Estimates, from a fitted model

Table. ML-estimated second-order elastic constant C12 [GPa].
cubic Mn0.1Cr0.9 (No. 229): 70
KTaNb: 44
TmEu: 17
tetragonal Mo5GeP2 (No. 140): 170
rhombohedral Sb2Ga3 (No. 166): 31
Os3Si: 240
Ta0.92Mo0.08: 160
HfSn0.92Se0.04Te0.96: 69